Estimates for ideal, clean interfaces

surrogate r²SCAN+rVV10 predicts that tetragonal MnPt (001) deposited on cubic TaIr3 (111) has an ideal work of separation (W_sep) of 4.75 J/m2.
surrogate r²SCAN+rVV10 predicts that cubic PrH2 (110) deposited on cubic Au (100) has an ideal work of separation (W_sep) of 2.18 J/m2.
surrogate r²SCAN+rVV10 gives Pb (111)/B-terminated YB2 (0001) (remark: this method has passed no lab check, and failed one on pairs that react) a separation work of 2.25 J/m2.
surrogate r²SCAN+rVV10 gives cubic Ag (111) deposited on cubic Nb3Te (110) an ideal work of separation (W_sep) of 2.99 J/m2.
surrogate r²SCAN+rVV10 gives cubic V (110) deposited on trigonal SiO2 (10-10) (remark: this method failed a lab check: work of separation) an ideal work of separation (W_sep) of 3.65 J/m2.
surrogate r²SCAN+rVV10 predicts that cubic MgAu (111) deposited on cubic ZrIr3 (100) has an ideal work of separation (W_sep) of 3.39 J/m2.
surrogate r²SCAN+rVV10 predicts that cubic AcH2 (111) deposited on monoclinic TaSb2 (001) has an ideal work of separation (W_sep) of 1.84 J/m2.
surrogate r²SCAN+rVV10 gives orthorhombic SrSnO3 (010) deposited on cubic NaCl (100) an ideal work of separation (W_sep) of 1.09 J/m2.
surrogate r²SCAN+rVV10 predicts that orthorhombic Co2Si (101) deposited on hexagonal Hf (0001) has an ideal work of separation (W_sep) of 5.28 J/m2.
surrogate r²SCAN+rVV10 predicts that tetragonal Ti3Ge (110) deposited on orthorhombic W2C (111) has an ideal work of separation (W_sep) of 4.25 J/m2.
surrogate r²SCAN+rVV10 gives TiSi2 (021) [Cmcm] deposited on cubic TiRe (100) an ideal work of separation (W_sep) of 5.41 J/m2.
surrogate r²SCAN+rVV10 predicts that Ti(0001) on KTaO3(110) (cubic perovskite structure) (remark: this method failed a lab check: a work of adhesion's change between two substrates) has a separation work of 2.38 J/m2.
surrogate r²SCAN+rVV10 predicts that I4/mcm TiSb2(101) on Pnma NiGe(001) has an ideal work of separation (W_sep) of 1.83 J/m2.
surrogate r²SCAN+rVV10 gives Immm Sr2PdO3(001) on Fm-3m HgF2(110) an ideal work of separation (W_sep) of 1.56 J/m2.
surrogate r²SCAN+rVV10 gives tetragonal NbP (103) deposited on rhombohedral LiCoO2 (10-14) (remark: this method failed a lab check: work of separation) an ideal work of separation (W_sep) of 1.39 J/m2.
surrogate r²SCAN+rVV10 gives tetragonal OsAl2 (001) deposited on cubic AlP (100) an ideal work of separation (W_sep) of 1.89 J/m2.